amorphous Ge₄₄Te₃₁S₂₅ (at.%) / ML-r2SCAN with HSE06's shift (remark: a learned potential made the glass; this method failed a lab check) / predicted band gap energy by the Tauc method 0.63 eV
Cs₃Sr₂USe₆ (No. 12), (112̄) surface plane / ML-r2SCAN+rVV10 / specific surface energy 0.39 J/m2
amorphous As13Ge8Se79 / ML-r2SCAN+rVV10 (remark: a learned potential made the glass) / modulus of elasticity in tension 12.9 GPa
cubic Pd₁₃Te₃ (111) on cubic LaMg (100) / ML-r2SCAN+rVV10 (remark: this method failed a lab check) / interface separation energy 3.94 J/m2
ScPd₄Sb (No. 12) / ML-DFT (r2SCAN) / formation energy from the elements -0.67 eV per atom
amorphous (Nb₂O₅)₀.₇₆(Al₂O₃)₀.₂₄ / ML-r2SCAN+rVV10 (remark: a learned potential made the glass) / formation energy relative to the pure elements -2.91 eV per atom
ZrTaRu (Imma), (011) surface / ML-DFT (r2SCAN) / specific surface energy 2.63 J/m2
amorphous W₇₃Ti₁₉Al₈ (at.%) / ML-DFT (r2SCAN) (remark: a learned potential made the glass; the modulus is about 15% above a fully relaxed glass's) / modulus of elasticity in tension 187 GPa
Nb₄Al₂₇In₈Pd₉ (No. 38) / ML-DFT (r2SCAN) / formation energy from the elements -0.44 eV per atom
AlAs0.0625P0.9375/In0.375Ga0.625P on GaAs(001) / ML-HSE06 with spin–orbit coupling (remark: this method failed a lab check) / valence band lineup (AlAs₀.₀₆₂₅P₀.₉₃₇₅ measured from In₀.₃₇₅Ga₀.₆₂₅P) -0.42 eV
gallium arsenate (GaAsO₄) (No. 63) / ML-PBEsol+U (remark: without LO-TO splitting) / highest optical phonon frequency at Γ 931 cm⁻¹
Pt/InP (110) metal-semiconductor junction / ML-DFT (r2SCAN) / interface energy -1.22 J/m2
titanium (Ti) (No. 194), dilute limit of Sc doping / ML-DFT (r2SCAN) / impurity solution energy relative to its pure element 0.44 eV
VCN (No. 129) / ML-DFT (r2SCAN) / unscreened plasma frequency 3.29 eV
CdGa2SiAs4 (I-4), (100) surface / ML-DFT (r2SCAN) / E_vac − E_VBM 5.11 eV
HfSnS₃ (No. 62) / ML-r2SCAN, without spin-orbit coupling, over all directions / electron band mass 0.80 m_0
Sc₂Ru₂C₃ (No. 12) / ML-DFT (r2SCAN) / unscreened plasma frequency 3.11 eV
Rb₄SnTe₃ (No. 140) / ML-r2SCAN+rVV10 / electron band mass 0.72 m_0
InAs₁₋ₓPₓ (x = 0.1875)/GaSb heterojunction, strained to InP (001) / ML-HSE06 with spin–orbit coupling (remark: this method failed a lab check) / valence band lineup (InAs₀.₈₁₂₅P₀.₁₈₇₅ measured from GaSb) -0.78 eV
silver(I) arsenate (Ag₃AsO₄) (No. 15), one silver and one arsenic atom with their lattice sites swapped, charge: 0 / ML-DFT (r2SCAN) / ΔE for site exchange of a nearby atom pair 4.88 eV
R-3m CuFeO2(11-20) on I4/mmm Sr3Ti2O7(001), fit 2 / ML-r2SCAN+rVV10 (remark: this method failed a lab check) / interface separation energy 1.26 J/m2
BeCN₂ (No. 59) / ML-r2SCAN+rVV10 / hole effective mass 0.92 m_0
amorphous Si₀.₄Al₀.₂₇Hf₀.₂₃Zr₀.₁O₀.₅₉N₀.₈₅ / ML-r2SCAN with HSE06's shift (remark: a learned potential made the glass; this method failed a lab check) / predicted band gap energy by the Tauc method 3.71 eV
double-layer HgBi₂Se₄ / ML-r2SCAN+rVV10 (remark: this method failed a lab check) / separation work 0.365 J/m2